Surrogate-model predictions

With ML-estimated r2SCAN+rVV10, we obtain for Pbam Bi2Al4O9(100) on F-43m ErAuSn(110) a work of separation W_sep of 1.33 J/m².
With ML-estimated r2SCAN+rVV10, we obtain for monoclinic CuAl (101̄) on orthorhombic ZrPtGe (001) a work of separation W_sep of 3.54 J/m².
Calculations on rhombohedral aluminum fluoride (112̄0) on cubic rubidium hexachloroplatinate (110) with ML-estimated r2SCAN+rVV10 yield a work of separation W_sep of 0.52 J/m².
With ML-estimated r2SCAN+rVV10, we obtain for cubic boron nitride (110) on orthorhombic AlGaN₂ (100) [wurtzite (11-20)] a work of separation W_sep of 1.42 J/m².
Calculations on Pm-3m ZrRu(100) on Pnma Sb2Se3(100) with ML-estimated r2SCAN+rVV10 (remark: this method failed a lab check: work of separation) yield a work of separation W_sep of 3.23 J/m².
With ML-estimated r2SCAN+rVV10, we obtain for R-3c Ga2O3(01-12) on R-3c Fe2O3(01-12) a work of separation W_sep of 3.18 J/m².
With ML-estimated r2SCAN+rVV10, we obtain for tetragonal dititanium nitride (111) on cubic strontium telluride (100) (remark: this method failed a lab check: work of separation) a work of separation W_sep of 1.09 J/m².
With ML-estimated r2SCAN+rVV10, we obtain for Pnma ZrPtGe(001) on Pna21 MgGeN2(100) (remark: this method failed a lab check: work of separation) a work of separation W_sep of 2.23 J/m².
Calculations on Pm-3m NbIr3(110) on P3121 Se(10-10) with ML-estimated r2SCAN+rVV10 (remark: this method failed a lab check: work of separation) yield a work of separation W_sep of 3.39 J/m².
With ML-estimated r2SCAN+rVV10, we obtain for zinc (0001)/fluorite-structured ceria (111) (remark: this method failed a lab check: a work of adhesion's change between two substrates) a work of separation W_sep of 1.07 J/m².
With ML-estimated r2SCAN+rVV10, we obtain for Pmmn TaNi3(001) on P-421c Pd4S(001) a work of separation W_sep of 4.02 J/m².
With ML-estimated r2SCAN+rVV10, we obtain for hexagonal YCu₅ (101̄0) on tetragonal lanthanum oxychloride (001) (remark: this method failed a lab check: work of separation) a work of separation W_sep of 0.64 J/m².